ML-r2SCAN+rVV10 predicts that MgAl2Te4 [P-42m] (remark: without LO-TO splitting) has a highest zone-center phonon of 360 cm-1.

ML-r2SCAN+D3 predicts that amorphous As26Ga10Al7Se57 (remark: a learned potential made the glass) has a predicted gap without tail states of 1.70 eV.

ML-r2SCAN with HSE06's shift predicts that non-crystalline MgO-Al2O3-Ta2O5 (28.8 mol% Al2O3 and 2 mol% Ta2O5, balance MgO) (remark: a learned potential made the glass; this method failed a lab check) has a predicted Tauc gap of 4.93 eV.

ML-r2SCAN with HSE06's shift gives non-crystalline Sb21Se67Zn12 (remark: a learned potential made the glass; this method failed a lab check) a predicted Tauc gap of 1.28 eV.

ML-r2SCAN+rVV10 gives Au3Sn5P6 [#217] (temperature: 300) a mean lattice thermal conductivity with one isotope of each element at 300 K by the Boltzmann equation in r2SCAN of 0.47 W/(m K).

ML-r2SCAN meta-GGA gives a (113) slab of V4MoTa [#123] a surface energy of 2.78 J/m2.

ML-r2SCAN meta-GGA gives scandium trialuminide on top of boron phosphide (001) an interface energy of 1.12 J/m².

ML-r2SCAN+rVV10 predicts that MgBeGeTe4 [#111] has a hole mass of 0.55 m_e.

ML-r2SCAN+rVV10 predicts that Ba2GaScSe4 [#10] has a plasma frequency of 0.60 eV.

ML-r2SCAN meta-GGA gives a (11-20) slab of SiZr [#187] a work function of 3.72 eV.

ML-r2SCAN+rVV10 gives non-crystalline W0.68Si0.32OxNy (N/(N+O) = 0.5) (remark: a learned potential made the glass) a formation energy of -1.55 eV/atom.

ML-HSE06 hybrid DFT predicts that WO3(N2O4) [#113] has a predicted band gap of 3.01 eV.

an ML model of a learned potential predicts that amorphous Al50La37Sb13 oxide has a density of 4.59 g/cm³.

ML-r2SCAN+rVV10 with HSE06 band edges predicts that W(110) on Na2O(111) (antifluorite structure) has an electron barrier of 2.50 eV.

ML-r2SCAN meta-GGA predicts that ordered In0.5Al0.5Zn2 [#71] has a plasma frequency of 8.55 eV.

ML-r2SCAN+rVV10 gives copper(001) deposited on V-terminated SrVO3(001) (remark: this method failed a lab check) a work of separation of 1.41 J/m².

ML-r2SCAN meta-GGA gives a (11-1) slab of NaRuCu2 [#11] a surface energy of 0.85 J/m2.

ML-DFT-LDA predicts that Sc4ZrN5 [Cmmm] has a predicted band gap of 0.00 eV.

ML-HSE06 hybrid DFT predicts that Ag2PbCl6 [#148] has a predicted band gap of 1.71 eV.

ML-r2SCAN+rVV10 with HSE06 band edges gives the P4/nmm Ta2Se(001)/F-43m aluminum phosphide (110) contact (remark: this method failed a lab check) an electron barrier of 0.37 eV.

ML-HSE06 with spin–orbit coupling predicts that AlAs1−xSbx (x = 0.875)/InxGa1−xSb (x = 0.4375) on InAs(001) (remark: this method failed a lab check) has a hole barrier from the first layer into the second of -0.67 eV.

ML-r2SCAN meta-GGA predicts that AsN2H [#19] has an electronic permittivity of 4.24.

ML-r2SCAN meta-GGA predicts that the a-ZrO2/GaRu interface, with 2 interfacial O atoms per nm² (remark: a learned potential made the glass) has a unrelaxed work of separation of 2.05 J/m².

ML-r2SCAN, quasi-harmonic to first order gives TiNb2B2 [#127] a mean linear thermal expansion at 300 K by r2SCAN of 5.7 10⁻⁶/K.

ML-r2SCAN+rVV10 predicts that ordered ZnSn0.5Si0.5N2 [#31] has an electron effective mass of 0.228 m_e.

ML-PBEsol with spin–orbit coupling gives Mn2Al3V6P2Pt10 [#123] a resistivity at 300 K of 42.5 μΩ cm.

ML-r2SCAN meta-GGA predicts that TaMn2Al9 [#123] has a shear modulus of 78 GPa.

ML-r2SCAN meta-GGA gives Cu2LaTaO6 [P21212] a shear modulus of 63 GPa.

ML-r2SCAN meta-GGA gives C14H14O5 [#2] a bulk modulus of 12.2 GPa.

ML-r2SCAN+rVV10 predicts that Fm-3m MgSe(100) on Im-3m Nb(110) (remark: this method failed a lab check) has a work of separation of 1.76 J/m².

ML-r2SCAN+rVV10 predicts that non-crystalline Ta2O5-Y2O3-HfO2 (27.6 mol% HfO2 and 14.7 mol% Y2O3, balance Ta2O5) (remark: a learned potential made the glass) has a density of 7.68 g/cm³.

ML-HSE06 with spin–orbit coupling predicts that Zn0.125Cd0.6875Mg0.1875S/InAs1−xPx (x = 0.8125) on InP(110) (remark: this method failed a lab check) has a hole barrier from the first layer into the second of -1.18 eV.